1. Ba<sub>2</sub>Na<sub>2</sub>Y<sub>6</sub>S<sub>9</sub>O<sub>39</sub> (space group P-1): ML-r2SCAN+rVV10 (remark: without LO-TO splitting) ω<sub>max</sub>(Γ) 1237 cm^-1
2. a-SiO<sub>2</sub>/a-HfO<sub>2</sub> interface with Hg–Zr oxide interlayer (cation ratio 50:50): ML-r2SCAN (remark: a learned potential made the glass; this method failed a lab check; the HfO2 is largely crystalline) threshold voltage shift -0.564 V
3. TiCu<sub>5</sub>In<sub>2</sub>(114) (space group Pmmm): ML-r2SCAN vacuum work function 4.48 eV
4. amorphous Sb64Al19Hf17 oxide: ML-r2SCAN+rVV10 (remark: a learned potential made the glass) E<sub>form</sub> -2.13 eV per atom
5. Li<sub>2</sub>SnS<sub>3</sub> (space group P6<sub>1</sub>): ML-r2SCAN bulk modulus B<sub>0</sub> 31.3 GPa
6. a-As<sub>31</sub>Se<sub>25</sub>Te<sub>44</sub>: ML-r2SCAN+rVV10 (remark: a learned potential made the glass) E<sub>form</sub> 0.07 eV per atom
7. Mo<sub>2</sub>GeC (space group P6<sub>3</sub>/mmc): ML-r2SCAN shear modulus of elasticity 79 GPa
8. AgTcO<sub>2</sub>F<sub>4</sub> (space group P-42<sub>1</sub>m): ML-r2SCAN+rVV10 estimated band gap 1.35 eV
9. Ca<sub>12</sub>Cd<sub>3</sub>Ga<sub>2</sub>Si<sub>3</sub>Te<sub>12</sub>(1-10) (space group P1): ML-r2SCAN E<sub>vac</sub> − E<sub>VBM</sub> 4.14 eV
10. indium sulfide(111) (space group Fddd): ML-r2SCAN+rVV10 E<sub>vac</sub> − E<sub>VBM</sub> 6.32 eV
11. Sr<sub>2</sub>MgNbO<sub>6</sub> (space group Fm-3m), neutral O vacancy, O-rich: ML-r2SCAN defect formation energy -0.15 eV
12. Ag<sub>2</sub>In<sub>2</sub>SeS<sub>3</sub> (space group C2), Ag-site Pd, in the growth regime where the defect forms most readily: ML-r2SCAN+rVV10 with HSE06 band edges (remark: further charges may be stable) defect formation energy at mid-gap 1.10 eV